Neither calculated nor measured, every value below is a machine-learned model's estimate of what the named method would find. Some random noise has been added.

Next is interstitial Al next to interstitial Mo in 2H-WS2 (P63/mmc), where ML-predicted DFT-HSE06 puts the binding energy (energy cost of separating the pair) for neutral defects at 2.2 eV.
With the ML-predicted DFT-HSE06 functional, the pairing energy for neutral pair from neutral constituents (positive means attraction) for a Ru dopant on a Ge site neighboring Li in an interstitial position in zinc-blende Si$_{0.5}$Ge$_{0.5}$ (F$\bar{4}$3m, long-range-ordered alloy) works out to 1.9 eV.
According to ML-predicted DFT-HSE06, the binding energy of the complex for neutral pair from neutral constituents (energy cost of separating the pair) for interstitial Cl next to interstitial Fe in diamond-cubic Ge (Fd-3m) equals 0.8 eV.
The ML-predicted DFT-r2SCAN value of the interface segregation energy (lowest-energy interface site minus semiconductor bulk site) for an interstitial Au atom at the interface between MoNi4 and Si(111) (remark: an idealized interface) is -2.3 eV.
The predicted pairing energy (neutral defects, energy cost of separating the pair) for the P$_\text{Si}$-F$_\text{Ge}$ associate in zinc-blende Si$_{0.5}$Ge$_{0.5}$ (modeled as an ordered alloy), using ML-predicted DFT-HSE06, is about 1.59 eV.
Within ML-predicted DFT-r2SCAN, the minimum segregation energy (interface minus semiconductor interior, at the most favourable site) for the C interstitial at the junction of NiSi and Ge(111) (remark: an idealized interface) comes to -1.3 eV.
For a single F interstitial at the interface that Si(001) forms with amorphous Si0.9Ge0.1O2 (remark: an idealized interface; a learned potential made the glass), the solute segregation energy (energy with the dopant at its preferred interface site less that with it in the semiconductor) at the ML-predicted DFT-r2SCAN level of theory is -3.6 eV.
ML-predicted DFT-HSE06 cumulative binding energy for the vacancy-dopant cluster MgSn2V in Si-I (remark: all defects neutral): 4.03 eV.
The value we adopt for the ML-predicted DFT-HSE06 interstitial trapping energy of the Fe_i defect held at a complex of one vacancy and one Bi on adjoining lattice sites in diamond cubic Si (Fd-3m) (remark: all defects neutral) is 2.7 eV.
For a system consisting of Pt on Si(001) with P on a host lattice site at the interface (remark: an idealized interface), the ML-predicted DFT-r2SCAN segregation energy per dopant atom is about -1.40 eV.
Question: For Cu_i-Co_C in cubic C (carbon) (Fd-3m, cubic), what is the E_bind (> 0 is attractive) for neutral pair from neutral constituents in ML-predicted DFT-HSE06? Answer: 5.51 eV.
Within ML-predicted DFT-r2SCAN, the bulk-to-interface transfer energy (dopant energy at the best interface site minus that in the semiconductor) for an extra Au atom between lattice sites at the interface of SrSi (relaxed from COD 1538529) on Ge(001) (remark: an idealized interface) comes to about -3.41 eV.
At the ML-predicted DFT-HSE06 level, the binding energy (positive if they attract) (between neutral defects) for a Ca_{Al}-Mg_{Al} pair in corundum (Al₂O₃) is about 0.2 eV.
According to ML-predicted r2SCAN+rVV10, the work of adhesion (energy per area to part the interface into relaxed surfaces, leaving the impurity where the energy is lower) for an interface holding 8.1e14 atoms/cm² of N between Sn(100) and Ga2O3(100) (β-gallia type) (remark: this method failed a lab check: a work of adhesion's change between two substrates) equals about 0.6 J m-2.
